Machine-learning estimates, not calculations

Q: What does surrogate r2SCAN+rVV10 give for R-3m PdCoO2(01-12) on I-42d ZnSnP2(101) (remark: this method failed a lab check: work of separation)?
A: The W$_{sep}$ is 1.5 J/m2.

Task: estimate the surrogate r2SCAN+rVV10 result for P4/mmm CoPt(101) on P63/mmc LaSeF(0001) (remark: this method failed a lab check: work of separation).
Answer: W$_{sep}$ 1.1 J/m2

Q: What does surrogate r2SCAN+rVV10 give for a tetragonal Cr$_5$B$_3$ (001)/cubic CoGa (110) junction?
A: The W$_{sep}$ is 4.7 J/m2.

Q: What does surrogate r2SCAN+rVV10 give for a hexagonal MoSe$_2$ (0001)/orthorhombic BaGeO$_3$ (001) junction?
A: The W$_{sep}$ is 0.4 J/m2.

Q: What does surrogate r2SCAN+rVV10 give for P41212 Ti5Si4(001) on P-6m2 WN(10-10)?
A: The W$_{sep}$ is 2.7 J/m2.

Task: estimate the surrogate r2SCAN+rVV10 result for P-6m2 WC(10-10) on P4/mmm TiAlN2(001) [rock salt (100)].
Answer: W$_{sep}$ 4.3 J/m2

Task: estimate the surrogate r2SCAN+rVV10 result for a cubic Nb$_3$Te (100)/cubic ZrN (100) junction.
Answer: W$_{sep}$ 2.7 J/m2

Task: estimate the surrogate r2SCAN+rVV10 result for a hexagonal VB$_2$ (10-11)/tetragonal Zr$_5$Te$_4$ (110) junction.
Answer: W$_{sep}$ 1.6 J/m2

Q: What does surrogate r2SCAN+rVV10 give for a cubic MgCu$_2$ (111)/rhombohedral Bi$_2$Te$_3$ (0001) junction (remark: this method failed a lab check: work of separation)?
A: The W$_{sep}$ is 1.1 J/m2.

Q: What does surrogate r2SCAN+rVV10 give for a cubic K (100)/monoclinic Ta$_2$Te$_3$ (20-1) junction?
A: The W$_{sep}$ is 0.8 J/m2.

Q: What does surrogate r2SCAN+rVV10 give for a hexagonal Re (10-10)/tetragonal Cu$_2$HgSiTe$_4$ (110) junction (remark: this method failed a lab check: work of separation)?
A: The W$_{sep}$ is 2.5 J/m2.

Task: estimate the surrogate r2SCAN+rVV10 result for a cubic HfC (100)/cubic Rh (100) junction.
Answer: W$_{sep}$ 3.9 J/m2

Q: What does surrogate r2SCAN+rVV10 give for Pm-3m CoAl(110) on Fm-3m LaSb(100)?
A: The W$_{sep}$ is 1.9 J/m2.

Q: What does surrogate r2SCAN+rVV10 give for P63/mmc Cd(0001) on Fm-3m Al(110)?
A: The W$_{sep}$ is 1.2 J/m2.

Q: What does surrogate r2SCAN+rVV10 give for an orthorhombic Ag$_3$Sn (100)/cubic ZrRh$_3$ (110) junction?
A: The W$_{sep}$ is 3.1 J/m2.

Q: What does surrogate r2SCAN+rVV10 give for P-3m1 Sb2Te(0001) on P42/mnm MoO2(100)?
A: The W$_{sep}$ is 0.3 J/m2.

Q: What does surrogate r2SCAN+rVV10 give for a cubic Ti$_3$AlC (110)/cubic TbAs (100) junction?
A: The W$_{sep}$ is 2.6 J/m2.

Q: What does surrogate r2SCAN+rVV10 give for Pm-3m RbHgF3(110) on I-42d AgInTe2(110)?
A: The W$_{sep}$ is 1.1 J/m2.

Task: estimate the surrogate r2SCAN+rVV10 result for a cubic HoS (100)/orthorhombic Hf$_3$AlN (001) junction.
Answer: W$_{sep}$ 1.8 J/m2

Q: What does surrogate r2SCAN+rVV10 give for P63/mmc Hf(10-10) on P63mc CdBr2(0001) [4H polytype] (remark: this method failed a lab check: work of separation)?
A: The W$_{sep}$ is 0.8 J/m2.

Task: estimate the surrogate r2SCAN+rVV10 result for P-3m1 ZrTe2(0001) on Pm-3m YB6(111).
Answer: W$_{sep}$ 0.5 J/m2

Q: What does surrogate r2SCAN+rVV10 give for I4/mcm Ir3Si(110) on I41/amd ScVO4(110) (remark: this method failed a lab check: work of separation)?
A: The W$_{sep}$ is 1.6 J/m2.

Q: What does surrogate r2SCAN+rVV10 give for I4/mcm Ta2Ni(211) on Fm-3m Al(111)?
A: The W$_{sep}$ is 4.2 J/m2.

Task: estimate the surrogate r2SCAN+rVV10 result for a hexagonal NiSb (10-11)/cubic AlAs (100) junction (remark: this method failed a lab check: work of separation).
Answer: W$_{sep}$ 1.9 J/m2

Q: What does surrogate r2SCAN+rVV10 give for a cubic Pd$_3$Sn (110)/orthorhombic CaSnO$_3$ (100) junction (remark: this method failed a lab check: work of separation)?
A: The W$_{sep}$ is 1.7 J/m2.

Q: What does surrogate r2SCAN+rVV10 give for a tetragonal TiGa$_3$ (001)/hexagonal TaSi$_2$ (10-10) junction?
A: The W$_{sep}$ is 3.2 J/m2.

Q: What does surrogate r2SCAN+rVV10 give for an orthorhombic BiCuS$_2$ (001)/orthorhombic Ba$_2$ZnBi$_2$ (010) junction?
A: The W$_{sep}$ is 0.7 J/m2.

Q: What does surrogate r2SCAN+rVV10 give for a TaN (10-10) (P-6m2)/orthorhombic ZrSi$_2$ (021) junction?
A: The W$_{sep}$ is 1.3 J/m2.

Task: estimate the surrogate r2SCAN+rVV10 result for a hexagonal Pt$_2$Si$_3$ (0001)/cubic PdCu$_3$ (111) junction.
Answer: W$_{sep}$ 3 J/m2

Task: estimate the surrogate r2SCAN+rVV10 result for a cubic Ag (111)/trigonal SiTe$_2$ (10-10) junction.
Answer: W$_{sep}$ 0.9 J/m2

Task: estimate the surrogate r2SCAN+rVV10 result for P6/mmm LaCu2(0001) on P-3m1 Er2O2Se(0001) (remark: this method failed a lab check: work of separation).
Answer: W$_{sep}$ 1.5 J/m2

Task: estimate the surrogate r2SCAN+rVV10 result for a cubic Ni (100)/orthorhombic V$_2$C (110) junction.
Answer: W$_{sep}$ 5 J/m2